Estimates for ideal, clean interfaces

crystal & method & remark & work of separation [J/m²] \\
\hline
Mo$_3$Ga(111) [Pm$\bar{3}$n] with a Ti$_5$Si$_4$(100) [P4$_1$2$_1$2] overlayer & estimated r²SCAN+rVV10 & - & 4.6 \\
PtSb(10$\bar{1}$0) [P6$_3$/mmc] with a Ru$_5$Si$_3$(110) [Pbam] overlayer & estimated r²SCAN+rVV10 & - & 2.7 \\
Y$_3$Ge$_4$(001) [Cmcm] with a MoO$_2$(10$\bar{1}$) [P2$_1$/c] overlayer & estimated r²SCAN+rVV10 & - & 1.7 \\
RbPrSe$_2$(0001) [R$\bar{3}$m] with a TiGa$_3$(001) [I4/mmm] overlayer & estimated r²SCAN+rVV10 & this method failed a lab check: work of separation & 0.4 \\
I41/amd GdVO4(100) on Fm-3m ZrO2(111) & estimated r²SCAN+rVV10 & - & 1.2 \\
ZnAs$_2$(010) [P2$_1$/c] with a Cu(100) [Fm$\bar{3}$m] overlayer & estimated r²SCAN+rVV10 & this method failed a lab check: work of separation & 1.5 \\
InGaSb$_2$(100) [P$\bar{4}$m2] [zincblende (110)] with a CrB(010) [Cmcm] overlayer & estimated r²SCAN+rVV10 & this method failed a lab check: work of separation & 2.5 \\
In(110) [I4/mmm] with a Ni$_2$Si(001) [Pnma] overlayer & estimated r²SCAN+rVV10 & - & 2.4 \\
ScNiSb(110) [F$\bar{4}$3m] with a Ta(110) [Im$\bar{3}$m] overlayer & estimated r²SCAN+rVV10 & this method failed a lab check: work of separation & 3.1 \\
Cs$_2$O(0001) [R$\bar{3}$m] with an AlN(0001)A [P6$_3$mc] overlayer & estimated r²SCAN+rVV10 & - & 0.7 \\
F-43m BeSe(111)A on R-3m GeSb2Te4(0001) & estimated r²SCAN+rVV10 & - & 0.3 \\
Ni$_3$C(10$\bar{1}$4) [R$\bar{3}$c] with a LaTe(100) [Fm$\bar{3}$m] overlayer & estimated r²SCAN+rVV10 & - & 2.5 \\
CuScS$_2$(11$\bar{2}$0) [P3m1] with a SrTl(111) [Pm$\bar{3}$m] overlayer & estimated r²SCAN+rVV10 & this method failed a lab check: work of separation & 1.1 \\
InF$_3$(10$\bar{1}$4) [R$\bar{3}$c] with a TlSbTe$_2$(11$\bar{2}$0) [R$\bar{3}$m] overlayer & estimated r²SCAN+rVV10 & - & 0.7 \\
AlTi$_4$N$_3$(0001) [P6$_3$/mmc] with a TiH$_2$(101) [I4/mmm] overlayer & estimated r²SCAN+rVV10 & - & 3.5 \\
Pm-3m TmTl(110) on Pna21 CdP2(110) & estimated r²SCAN+rVV10 & this method failed a lab check: work of separation & 1.6 \\